According to ML-r2SCAN meta-GGA, AgCd2BS4 (Pmn2_1, no. 31) has a frequency of the highest polar LO mode of 637 1/cm.

According to ML-r2SCAN meta-GGA, Sr3Ga3NbTi2O14 (P321, no. 150) has a frequency of the highest polar LO mode of 828 1/cm.

According to ML-r2SCAN and r2SCAN+rVV10, BaLaLiSeS2 (Cmcm, no. 63) has a frequency of the highest polar LO mode of 410 1/cm.

At the ML-r2SCAN meta-GGA level, Mg2HgTe3 (Fdd2, no. 43) shows a frequency of the highest polar LO mode of 281 1/cm.

At the ML-r2SCAN and r2SCAN+rVV10 level, HgCdTe2 (Pna21) shows a frequency of the highest polar LO mode of 158 1/cm.

According to ML-r2SCAN and r2SCAN+rVV10, AgHg2GaTe4 (Ima2, no. 46) has a frequency of the highest polar LO mode of 207 1/cm.

At the ML-r2SCAN meta-GGA level, Ba5CaTa2Se4O19 (P-31m, no. 162) shows a frequency of the highest polar LO mode of 858 1/cm.

According to ML-r2SCAN meta-GGA, Rb2MgTa4O12 (P4/nbm) has a frequency of the highest polar LO mode of 917 1/cm.

At the ML-r2SCAN meta-GGA level, FeZrNi2Sb2 (I-42d) shows a frequency of the highest polar LO mode of 265 1/cm.

At the ML-r2SCAN meta-GGA level, YN5 (P2_1/m, no. 11) shows a frequency of the highest polar LO mode of 2108 1/cm.

At the ML-r2SCAN meta-GGA level, MgZn4InAlO8 (R3m, no. 160) shows a frequency of the highest polar LO mode of 720 1/cm.

At the ML-r2SCAN and r2SCAN+rVV10 level, BaB2Te4 (Cccm, no. 66) shows a frequency of the highest polar LO mode of 598 1/cm.